Ag2InScO4 (P-3m1) | ML-r²SCAN | isotropic average of the lattice thermal conductivity tensor at room temperature without isotopic disorder (phonon Boltzmann equation, r2SCAN meta-GGA) 18.5 W/(m·K)
orthorhombic Sr₄PrHC₈BrN₉ (#59), 300 K | ML-r²SCAN | isotopically pure lattice thermal conductivity 1.25 W/(m·K)
hexagonal ScMn₃I₃Br₆ (#189), 300 K | ML-r2SCAN+rVV10 | isotopically pure lattice thermal conductivity 1.05 W/(m·K)
tetragonal Ca₄GeP₄ (#137), 300 K | ML-r²SCAN | isotopically pure lattice thermal conductivity 4.0 W/(m·K)
monoclinic K₃Ga(AsO₄)₂ (#11), 300 K | ML-r²SCAN | isotopically pure lattice thermal conductivity 1.05 W/(m·K)
cubic Na₁₀CaSn₁₂ (#217) | ML-r²SCAN | isotropic average of the lattice thermal conductivity tensor at room temperature without isotopic disorder (phonon Boltzmann equation, r2SCAN meta-GGA) 0.51 W/(m·K)
orthorhombic MgHf₂O₅ (#63), 300 K | ML-r²SCAN | isotopically pure lattice thermal conductivity 10.3 W/(m·K)
tetragonal NaLiCuAsS₄ (#82), temperature: 300 | ML-r2SCAN+rVV10 | isotropic average of the lattice thermal conductivity tensor at room temperature without isotopic disorder (phonon Boltzmann equation, r2SCAN meta-GGA) 1.19 W/(m·K)